Estimated by a model fitted to DFT

## film of F$\bar{4}$3m CuCl (110) on Pmc2$_1$ AlInN$_2$ (100) [wurtzite (11-20)]
estimated r²SCAN+rVV10 results
work per unit area to separate the interface into two free surfaces: 1.11 J/m^2

## film of Pm$\bar{3}$m ScPd$_3$ (100) on P6$_3$/mmc Tl (0001)
estimated r²SCAN+rVV10 results
work per unit area to separate the interface into two free surfaces: 2.25 J/m^2

## film of I4/m Ti$_5$Se$_4$ (110) on P6$_3$/mmc Ru (10$\bar{1}$0)
estimated r²SCAN+rVV10 results
work per unit area to separate the interface into two free surfaces: 2.69 J/m^2

## film of Im$\bar{3}$m W (100) on I4$_1$md TaP (103)
estimated r²SCAN+rVV10 results
work per unit area to separate the interface into two free surfaces: 4.42 J/m^2

## film of Cmcm CrB (010) on P4$_2$/nmc HfO$_2$ (001)
estimated r²SCAN+rVV10 results
remark: this method failed a lab check: work of separation
work per unit area to separate the interface into two free surfaces: 2.22 J/m^2

## film of I4/mmm Th$_2$N$_2$Te (102) on P6$_3$/mmc SrCuAs (0001)
estimated r²SCAN+rVV10 results
work per unit area to separate the interface into two free surfaces: 1.19 J/m^2

## Fm-3m Al(111) on Pm-3m ZrRh3(111)
estimated r²SCAN+rVV10 results
work per unit area to separate the interface into two free surfaces: 4.76 J/m^2

## film of Im$\bar{3}$m V (110) on Fm$\bar{3}$m MnO (100)
estimated r²SCAN+rVV10 results
remark: this method failed a lab check: work of separation
work per unit area to separate the interface into two free surfaces: 2.47 J/m^2

## Be (0001) coating on C49-structured TiSi$_2$ (001)
estimated r²SCAN+rVV10 results
remark: this method has passed no lab check, and failed one on pairs that react
reversible work per unit area to separate the interface into two free surfaces: 2.42 J/m^2

## film of Fd$\bar{3}$m NdPt$_2$ (111) on I4$_1$/amd Sn (110)
estimated r²SCAN+rVV10 results
work per unit area to separate the interface into two free surfaces: 2.61 J/m^2

## film of I$\bar{4}$ ZnAl$_2$Te$_4$ (100) on P4$_2$/ncm AuBr (001)
estimated r²SCAN+rVV10 results
work per unit area to separate the interface into two free surfaces: 0.21 J/m^2

## Pnnm FeP2(001) on Fm-3m Ar(110)
estimated r²SCAN+rVV10 results
work per unit area to separate the interface into two free surfaces: 0.16 J/m^2